| crystal | space group | case | functional | remark | result |
|---|---|---|---|---|---|
| a-Ba0.6Al0.4O1.2/SiGe3 interface | - | - | ML-r²SCAN with hybrid band edges | a learned potential made the glass; this method failed a lab check | conduction band offset (barrier for electrons) 2.17 eV |
| interface of SiGe (68.75% Ge) with In0.125Al0.3125Ga0.5625As0.75P0.25, (001) orientation, at the in-plane lattice constant of Si | - | - | ML-HSE06 + SOC | this method failed a lab check | conduction band offset of In0.125Al0.3125Ga0.5625As0.75P0.25 with respect to Si0.3125Ge0.6875 0.17 eV |
| LaRu2/Ge(111) interface | - | - | ML-r²SCAN with HSE06 band edges | this method failed a lab check | electron Schottky barrier 0.53 eV |
| Aurivillius-phase Bi2W2O9 | Pbcn | - | ML-HSE | - | predicted band-gap energy 3.58 eV |
| Tl3Zn2GaSe8 | I-4 | - | ML-HSE | - | ε_∞ 8.2 |
| Zn7PbGa8Al4As12 | P1 | - | ML-r²SCANh | - | predicted band-gap energy 0.85 eV |
| TiTaF7 | Pnnm | - | ML-r²SCAN+U | - | electron band mass 6.4 m_0 |
| body-centered tetragonal In | - | dilute P impurity | ML-r²SCAN | - | enthalpy of solution from the pure element 0.86 eV |
| glassy Ni0.16Si0.76P0.08 | - | - | ML-r²SCAN | a learned potential made the glass | mass density 3.91 g cm⁻³ |
| W(110)/ScN(001) interface | - | - | ML-r²SCAN+rVV10 with HSE06 band edges | - | electron Schottky barrier -0.32 eV |
| RbTi6V6Pt4 | I4/mcm | (100) face | ML-RPBE | - | E_ad of N using RPBE -2.50 eV |
| Ag2SiS3(001)/hexagonal BN(0001) heterojunction | - | - | ML-r²SCAN+rVV10 with HSE06 band edges | - | valence band offset of Ag2SiS3 with respect to BN 0.87 eV |
| La2Mo2VGe4 | P2_1/c | - | ML-r²SCAN | - | modulus of elasticity in shear 66 GPa |
| Nb10Si6C | P-4 | (120) face | ML-RPBE | - | E_ad of N using RPBE -1.61 eV |
| K8O3Cl2 | C2/m | - | ML-r²SCAN+rVV10 | - | electron band mass 0.49 m_0 |
| Zr3CoGe | Cmcm | Ge vacancy hopping, path: the easiest | ML-r²SCAN on a learned potential's paths | - | barrier height for migration 1.77 eV |
| amorphous Se46Ta42Y12 oxynitride with 40% N | - | - | ML-r²SCAN | a learned potential made the glass | formation energy -1.80 eV per atom |
| ZrNi5Si2 | Immm | - | ML-r²SCAN | - | enthalpy of formation -0.59 eV per atom |
| Ca(BF4)F | C2/c | - | ML-r²SCAN | - | effective hole mass 10.9 m_0 |
| Ca2SiSe4 | Ama2 | T = 300 K | ML-r²SCAN+rVV10 | - | k_L (no isotope scattering) 0.78 W m⁻¹ K⁻¹ |
| Cs2GeOS2 | I4/m | - | ML-r²SCAN+rVV10 | - | electron band mass 0.49 m_0 |
| SrHf0.25Ge0.75O3/CaHf0.25Ti0.75O3 on SrTiO3(001) | - | - | an ML model of a dielectric-dependent hybrid + SOC | this method failed a lab check | conduction band offset of CaHf0.25Ti0.75O3 with respect to SrHf0.25Ge0.75O3 -0.54 eV |
| interface of β-Al1.25In0.25Ga0.5O3 with β-(Al0.625Ga0.375)2O3, (010) orientation, at the in-plane lattice constant of β-Al0.5In0.25Ga1.25O3 | - | - | an ML model of a dielectric-dependent hybrid + SOC | this method failed a lab check | conduction band offset of β-Al1.25Ga0.75O3 with respect to β-Al1.25In0.25Ga0.5O3 0.53 eV |
| Ba2Te3 | I4_1/amd | (101) face | ML-RPBE | - | E_ads of OH (RPBE) 0.11 eV |
| 1L PbI2 on a Ti3C2Cl2 electrode | - | - | ML-r²SCAN+rVV10 | - | work of separation without relaxation 0.19 J/m2 |
| Ni6GaGe | Fm-3m | neutral Ga vacancy, Ga-rich | ML-r²SCAN | - | formation enthalpy 2.98 eV |
| Pt2B(0001)/RuIn3(001) | - | - | ML-r²SCAN+rVV10 | this method failed a lab check | work of separation (WoS) 2.82 J/m2 |
| Pm-3m SrTl(100) on P-1 HfZrO4(101) [baddeleyite (-101)] | - | - | ML-r²SCAN+rVV10 with HSE06 band edges | this method failed a lab check | electron Schottky barrier 0.68 eV |
| FePd6Ag | P4/mmm | - | ML-r²SCAN | - | plasma frequency 5.63 eV |
| glassy Sr0.67Ta0.33O1.495 | - | - | ML-r²SCAN+rVV10 | a learned potential made the glass | mass density 5.77 g cm⁻³ |
| HfRuCoAl | F-43m | - | ML-HSE | - | ε_∞ 26.6 |
| HfO2 | Pnma | K interstitial | an ML model of the study of a defect (r²SCAN, against HSE06's band edges) | further charges may be stable | ΔE_f of the defect at midgap under optimal growth conditions for its formation 8.08 eV |